Estimated by a model fitted to DFT

estimated r²SCAN+rVV10 predicts that orthorhombic AuSn₄(110) deposited on cubic MgO(100) (remark: this method failed a lab check: work of separation) has a work of separation W_sep of 0.36 J/m². estimated r²SCAN+rVV10 predicts that tetragonal ZnGa₂Se₄(100) deposited on tetragonal CaHBr(001) has a work of separation W_sep of 0.19 J/m². estimated r²SCAN+rVV10 gives cubic BaS(100) deposited on orthorhombic SrIn₂O₄(001) a work of separation W_sep of 0.88 J/m². estimated r²SCAN+rVV10 gives I4/mmm Gd2BiO2(001) on Fm-3m BaTe(100) (remark: this method failed a lab check: work of separation) a work of separation W_sep of 0.99 J/m². estimated r²SCAN+rVV10 gives cubic PdCu₃(110) deposited on cubic Nb₃Te(110) a work of separation W_sep of 4.44 J/m². estimated r²SCAN+rVV10 gives Pm-3m ZrRu(100) on P4/mmm FePd(101) a work of separation W_sep of 3.86 J/m². estimated r²SCAN+rVV10 predicts that Fm-3m YP(100) on Fd-3m SrPd2(100) has a work of separation W_sep of 1.79 J/m². estimated r²SCAN+rVV10 gives cubic LaB₆(111) deposited on hexagonal Tl(0001) a work of separation W_sep of 0.85 J/m². estimated r²SCAN+rVV10 gives tetragonal Hf₃Te₂(001) deposited on hexagonal Hf(0001) a work of separation W_sep of 1.69 J/m². estimated r²SCAN+rVV10 predicts that hexagonal Tl(101̄1) deposited on orthorhombic AlTaO₄(010) (remark: this method failed a lab check: work of separation) has a work of separation W_sep of 0.56 J/m². estimated r²SCAN+rVV10 gives cubic Al(100) deposited on hexagonal TaSi₂(101̄1) a work of separation W_sep of 2.66 J/m². estimated r²SCAN+rVV10 gives cubic VTc(110) deposited on orthorhombic BaBr₂(100) (remark: this method failed a lab check: work of separation) a work of separation W_sep of 0.81 J/m². estimated r²SCAN+rVV10 predicts that P63/mmc TaS2(0001) on F-43m CdSe(111)A (remark: this method failed a lab check: work of separation) has a work of separation W_sep of 0.37 J/m². estimated r²SCAN+rVV10 gives tetragonal Ba₂PbO₄(001) deposited on tetragonal Ba₂ZnN₂(001) a work of separation W_sep of 1.5 J/m². estimated r²SCAN+rVV10 gives orthorhombic PdSi(011) deposited on orthorhombic ScSi(001) a work of separation W_sep of 2.15 J/m². estimated r²SCAN+rVV10 predicts that Cmc21 HfGeTe4(010) on Cmce BaB2Se6(001) has a work of separation W_sep of 0.2 J/m². estimated r²SCAN+rVV10 predicts that orthorhombic BaAg₂(011) deposited on cubic YPt₃(111) has a work of separation W_sep of 1.93 J/m². estimated r²SCAN+rVV10 gives cubic Nb₃Pt(100) deposited on orthorhombic Ca₃VN₃(100) (remark: this method failed a lab check: work of separation) a work of separation W_sep of 1.78 J/m². estimated r²SCAN+rVV10 predicts that Fd-3m LaPt2(110) on Cmcm TaB(010) has a work of separation W_sep of 4.17 J/m². estimated r²SCAN+rVV10 gives Pnma Nb2C(100) on Cmcm InI(010) (remark: this method failed a lab check: work of separation) a work of separation W_sep of 2.11 J/m². estimated r²SCAN+rVV10 predicts that Fm-3m ErSb(100) on Pm-3m Sc3InN(100) has a work of separation W_sep of 2.51 J/m². estimated r²SCAN+rVV10 predicts that Fm-3m KF(100) on Fm-3m Cs2PtCl6(111) has a work of separation W_sep of 0.24 J/m². estimated r²SCAN+rVV10 predicts that cubic YB₁₂(100) deposited on cubic V(110) has a work of separation W_sep of 5.05 J/m². estimated r²SCAN+rVV10 predicts that orthorhombic YF₃(010) deposited on tetragonal AcOBr(001) has a work of separation W_sep of 0.46 J/m². estimated r²SCAN+rVV10 gives cubic KH(110) deposited on rhombohedral CaCN₂(112̄0) a work of separation W_sep of 0.87 J/m². estimated r²SCAN+rVV10 predicts that tetragonal YB₄(001) deposited on rhombohedral BaGeF₆(101̄0) (remark: this method failed a lab check: work of separation) has a work of separation W_sep of 1.86 J/m². estimated r²SCAN+rVV10 predicts that cubic Ta(110) deposited on tetragonal ZnSiAs₂(100) (remark: this method failed a lab check: work of separation) has a work of separation W_sep of 2.83 J/m². estimated r²SCAN+rVV10 predicts that rhombohedral PtCoO₂(0001) deposited on trigonal AlPO₄(0001) (remark: this method failed a lab check: work of separation) has a work of separation W_sep of 2.7 J/m². estimated r²SCAN+rVV10 gives hexagonal Ru(101̄1) deposited on monoclinic HfZrO₄(001) [ferroelectric hafnia (100)] (remark: this method failed a lab check: work of separation) a work of separation W_sep of 1.78 J/m². estimated r²SCAN+rVV10 predicts that hexagonal Dy(0001) deposited on cubic Li₂O(111) (remark: this method failed a lab check: work of separation) has a work of separation W_sep of 0.69 J/m². estimated r²SCAN+rVV10 gives the Co(0001)–Hf-ended HfB₂(0001) (aluminium diboride type) interface (remark: this method has passed no lab check, and failed one on pairs that react) a work of separation W_sep of 5.18 J/m². estimated r²SCAN+rVV10 gives tetragonal Ni₃P(100) deposited on orthorhombic BaAg₂(121) a work of separation W_sep of 2.11 J/m².